# Estimates from a network trained on simulations

ML-r²SCAN+rVV10 predicts that amorphous YO₁.₂₈₆N₀.₁₄₃ (remark: a learned potential made the glass) has an elastic modulus of 108 GPa.